ML estimates (not calculations)

Formula	Space group	System	Method	Result
tetragonal Cu1 K5 O2 Se1	P4/mmm	-	ML-r2SCAN+SOC	SOC-induced conduction-band spin splitting 0.0 meV
cubic Au3 Ca6 Ga3 Ni4	F4̄3m	-	ML-r2SCAN	N(EF) 0.507 per eV per atom
rhombohedral Na3 O3 P1 S1	R3c	-	ML-r2SCAN	F_vib including zero-point energy at 200 K 50.5 meV atom⁻¹
P63/mmc Ti2AlN(0001) on R-3m B6P(01-12)	-	-	ML-r2SCAN+rVV10	smallest cross-interface atomic separation 2.24 Å
triclinic O8 P2 Pb1 Si1	P1̄	calculated at 300 K	ML-r2SCAN	median mean free path of heat-carrying phonons 2.75 nm
orthorhombic Bi1 In3 Nb12	Pmmm	-	ML-r2SCAN	plasmonic figure of merit −ε′/ε″ at 633 nm 0.04
orthorhombic C1 F2 O3 Pb2	Pbcn	-	ML-r2SCAN shifted to the HSE06 gap	long-wavelength birefringence 0.088
BaSr3Y9Ag16Rh3	P4/mmm	-	ML-r2SCAN	N(EF) 0.65 per eV per atom
cubic Cl6 Rb2 Ti1(111) surface	Fm3̄m	-	ML-r2SCAN+rVV10	estimated surface gap 2.48 eV
orthorhombic B16 Nb15 Ta1	Cmm2	-	ML-r2SCAN	N(EF) 0.244 per eV per atom
rhombohedral Os12 Pt9 Sb3 Sc11 Ti1	R3̄	-	ML-r2SCAN	ΔHf (incl. SOC) -0.71 eV atom⁻¹
monoclinic Nb3 O10 Ta1 Zn1	C2/c	-	ML-r2SCAN+U and HSE06	intensity of the strongest IR band 3307 km/mol